Formula & Method & Remark & Ideal work of separation [J m-2] \\
\hline
2L-VSnS3 & ML-r²SCAN+rVV10 & this method failed a lab check & 0.36 \\
2L-AuS & ML-r²SCAN+rVV10 & this method failed a lab check & 0.38 \\
2L-In2Se5 & ML-r²SCAN+rVV10 & this method failed a lab check & 0.32 \\
2L-V2AgS4 & ML-r²SCAN+rVV10 & this method failed a lab check & 0.44 \\
2L-YSe3 & ML-r²SCAN+rVV10 & this method failed a lab check & 0.37 \\
2L-AgAl2OH2Br & ML-r²SCAN+rVV10 & this method failed a lab check & 0.28 \\
BL Al2Cl5 (SG #15) & ML-r²SCAN+rVV10 & this method failed a lab check & 0.15 \\
2L-ThGe3 & ML-r²SCAN+rVV10 & this method failed a lab check & 0.38 \\
2L-Zr2S & ML-r²SCAN+rVV10 & this method failed a lab check & 0.44 \\
2L-MgIn2Se4 & ML-r²SCAN+rVV10 & this method failed a lab check & 0.26 \\
2L-FeI2 & ML-r²SCAN+rVV10 & this method failed a lab check & 0.22 \\
2L-CrSe & ML-r²SCAN+rVV10 & this method failed a lab check & 0.41 \\
bilayer PtBr2 & ML-r²SCAN+rVV10 & this method failed a lab check & 0.27 \\
bilayer Pt5BiI2 & ML-r²SCAN+rVV10 & this method failed a lab check & 0.42 \\
2L-Hg3AsSe4I & ML-r²SCAN+rVV10 & this method failed a lab check & 0.31 \\
2L-AlBr & ML-r²SCAN+rVV10 & this method failed a lab check & 0.19 \\
2L-KCl(H2O)2 & ML-r²SCAN+rVV10 & this method failed a lab check & 0.46 \\
2L-LiReO2F4 & ML-r²SCAN+rVV10 & this method failed a lab check & 0.30 \\
bilayer NiI2 & ML-r²SCAN+rVV10 & this method failed a lab check & 0.23 \\
bilayer Mn2NiSe4 & ML-r²SCAN+rVV10 & this method failed a lab check & 0.47 \\
bilayer Al2Ge2O5(OH)4 & ML-r²SCAN+rVV10 & this method failed a lab check & 0.40 \\
2L-NbAuTe3 & ML-r²SCAN+rVV10 & this method failed a lab check & 0.35 \\
2L-PtTe & ML-r²SCAN+rVV10 & this method failed a lab check & 0.71 \\
bilayer AgCGeO3F3 & ML-r²SCAN+rVV10 & this method failed a lab check & 0.29 \\
2L-BiFe2Te2 & ML-r²SCAN+rVV10 & this method failed a lab check & 0.36 \\
2L-CdCl2 & ML-r²SCAN+rVV10 & this method failed a lab check & 0.18 \\
bilayer BiPdTe3 & ML-r²SCAN+rVV10 & this method failed a lab check & 0.51 \\
bilayer (ClO)2SO4 & ML-r²SCAN+rVV10 & this method failed a lab check & 0.17 \\
2L-VAgAs2S6 & ML-r²SCAN+rVV10 & this method failed a lab check & 0.29 \\
2L-GaGeS & ML-r²SCAN+rVV10 & this method failed a lab check & 0.25 \\
2L-CrOBr & ML-r²SCAN+rVV10 & this method failed a lab check & 0.25 \\
2L-ZnP2O4 & ML-r²SCAN+rVV10 & this method failed a lab check & 0.32 \\